# Output of a DFT surrogate for known or invented materials (not first-principles results)

crystal, space group, case, functional, remark, result
As7IrS10 (102), Ama2, -, ML-r²SCAN+rVV10, -, valence band maximum below the vacuum level 5.49 eV
InxGa1−xP (x = 0.875)/Al0.0625Ga0.9375As0.75Sb0.25 (substrate: GaAs(001)), -, -, ML-HSE06+SOC, this method failed a lab check, valence-band offset (In0.875Ga0.125P minus Al0.0625Ga0.9375As0.75Sb0.25) -0.68 eV
Nb4SiC2P (103), P4/nmm, -, ML-RPBE, -, DFT-RPBE adsorption energy E_ads of H -0.43 eV
Mg7Zn2, P-3m1, (01-12) surface, ML-r2SCAN, -, surface energy 0.71 J/m2
InxGa1−xAs (x = 0.0625)/InxGa1−xP (x = 0.625) (substrate: Ge(110)), -, -, ML-HSE06+SOC, this method failed a lab check, valence-band offset (In0.0625Ga0.9375As minus In0.625Ga0.375P) 0.43 eV
palladium antimonide on top of germanium(100), -, -, ML-r2SCAN, -, areal energy density of the interface 0.64 J/m2
Nb, P63/mmc, dilute limit of Ba doping, ML-r2SCAN, -, solution energy referenced to the solute's elemental chemical potential 4.20 eV
"amorphous SiSrTiON (29.94 at.% Si, 4.99 at.% Sr, 0.71 at.% Ti, 60.5 at.% O and 3.86 at.% N)", -, -, ML-r2SCAN, a learned potential made the glass, estimated Eg (with band tails) 3.20 eV
"crystalline HfTiC2/a-Al2O3 interface, with 7 O/nm² at the interface", -, -, ML-r2SCAN, a learned potential made the glass; this method failed a lab check, effective work function (EWF) 4.19 eV
Fe4WSc (010), C2221, -, ML-r2SCAN, -, electron work function 3.78 eV
phosphorus in aluminum at 750 K, -, -, ML-r2SCAN, -, free energy change per solute atom on segregation from the bulk to grain boundaries -0.57 eV
CuZn6Al2, C2/m, -, ML-r2SCAN, -, plasma energy ħω_p 7.81 eV
Sn2Cd2Mg3Sb3P3, C2, -, ML-r²SCAN and r²SCAN+rVV10, -, static dielectric constant ε0 13.7
a-Se56Ge28Si16, -, -, ML-r²SCAN+rVV10, a learned potential made the glass, elastic modulus (E) 22.1 GPa
ZnPd8Y3, R3m, -, ML-r2SCAN, -, plasma energy ħω_p 3.14 eV
In2Pd3Na (121), Imma, -, ML-r2SCAN, -, electron work function 3.93 eV